Estimates for ideal, clean interfaces

Crystal	Method	Remark	Work of separation (WoS) [J m⁻²]
Pm-3m PrCd(110) on P4/nmm LaCuOS(001)	estimated r²SCAN+rVV10	this method failed a lab check: work of separation	2.1
cubic Ca(100)/orthorhombic Sr$_{2}$Ta$_{2}$O$_{7}$(010) interface	estimated r²SCAN+rVV10	this method failed a lab check: work of separation	1.4